Every entry in this file is a machine-learned estimate of what the listed functional would return, not a calculated or measured result. Some random noise has been added.

For the interface segregation energy (lowest-energy interface site minus semiconductor bulk site) for In substituting for Si at the Si(001) face beneath a layer of Zr5Ge3 (remark: an idealized interface), the ML-predicted r2SCAN value is -2.38 eV.
Entry for a complex of a single Li atom replacing Zn and one Ta atom in an interstitial position at nearest-neighbour separation in zinc-blende ZnTe: ML-predicted HSE06 pair dissociation energy (energy needed to split the neutral pair into isolated neutral defects) = about 2.10 eV.
The ML-predicted HSE06 number for the neutral-pair binding energy of Pt substituting for Ge directly beside the Mn-on-Si substitution in SiGe (F-43m) is 0.65 eV.
If ML-predicted r2SCAN is used for an extra Zn atom between lattice sites sitting between the CaGe (CrB type) film and the Si(110) surface (remark: an idealized interface), the resulting segregation energy (best interface site versus semiconductor bulk, negative values favour pile-up) is about -1.8 eV.
For reference, the ML-predicted r2SCAN relaxed work of adhesion for the TiAl(101)/HfO2(110) (polar orthorhombic hafnia structure) interface after the addition of B impurities at 1.0e15 cm⁻² (remark: not checked against measurements) is 1.30 J/m².
For the Sn-on-Ge substitution paired with one Ga atom in place of a host Ge atom at nearest-neighbour distance in SiGe (F-43m), ML-predicted HSE06 gives the defect binding energy (pair and separate parts all uncharged, positive means bound) as 0.38 eV.
The value we adopt for the ML-predicted r2SCAN relaxed separation work of the CoAl(110)/C54-type TiSi2(001) boundary decorated with a sheet density of 1.1e15 N atoms per cm² (remark: not checked against measurements) is about 1.79 J/m².
[ML-predicted HSE06] The pair binding energy (neutral charge states, negative if unbound) for substitutional As on the O site and Y occupying one Zn site side by side in wurtzite ZnO is 1.2 eV.
Note that the ML-predicted HSE06 pair binding energy (neutral charge states, negative if unbound) for a pair of adjacent defects in silicon comprising the Fe interstitial and H at an interstitial site is 2.02 eV.
At the ML-predicted HSE06 level, the pair binding energy for the 1NN complex of N on the O sublattice with N substituting for O in hafnon, HfSiO4 (remark: all defects neutral) is about -0.59 eV.
The ML-predicted r2SCAN+rVV10 data give the relaxed separation energy per unit area for the Mg(0001)/MgO(001) (rock salt structure) boundary decorated with 3.1 atoms of H per square nanometre (remark: this method failed a lab check: a work of adhesion's change between two substrates) as 0.6 J/m².
According to ML-predicted HSE06, the trapping energy (energy released when the neutral cluster binds one more neutral interstitial) for interstitial Zr added to a vacancy with two Ga on neighbouring lattice sites in silicon equals 2.6 eV.
In ML-predicted r2SCAN, the relaxed interfacial work of separation associated with a film of TiN(001) on VB(101) (CrB structure) with C at 11.8 atoms per nm² at the interface (remark: not checked against measurements) is about 0.8 J/m².
The short answer is that the ML-predicted r2SCAN segregation energy (dopant energy at the best interface site minus that inside the semiconductor) for Sn on the Si sublattice located at the Si(001)/Ca boundary (remark: an idealized interface) is -1.8 eV.
The table lists the ML-predicted HSE06 pair binding energy (neutral charge states, negative if unbound) for the nearest-neighbour configuration of the In-on-Sc substitution and an extra Na atom between lattice sites in bixbyite Sc2O3 as 0.93 eV.
Evaluating the relaxed separation work (lower of the values for leaving the impurity on the film or on the substrate) for Ag(111)/delafossite-type PdCoO2(01-12) with an amount of O equivalent to 0.92 ML between film and substrate (remark: this method has passed no lab check, and failed one on pairs that react) with ML-predicted r2SCAN+rVV10 gives about 1.35 J/m².
For a system consisting of baryte-type BaSO4(100) coated with Ru(0001), with a sheet density of 1.3e15 C atoms per cm² at the boundary (remark: not checked against measurements), the ML-predicted r2SCAN work of adhesion (energy per area to part the interface into relaxed surfaces, leaving the impurity where the energy is lower) is 0.14 J/m2.
